Surrogate-model predictions

estimated HSE06 run on wurtzite GaN (space group P63mc), F_N-Na_Ga complex finished: binding energy for F_N(+2) + Na_Ga(-1) → F_N–Na_Ga(+1) = 2.21 eV
surrogate HSE06 run on wurtzite AlN, Mn on the Al site next to a Sn atom occupying an Al site finished: fixed-charge binding energy (q = +1) = 0.09 eV